At the ML-r²SCAN level, In2Cu(331) surface [Fm-3m] shows an E_ads(S) from r2SCAN of -0.90 eV.
At the ML-r²SCAN level, Zn4Cu3Pd2 [C2/m] shows a bulk modulus of 146 GPa.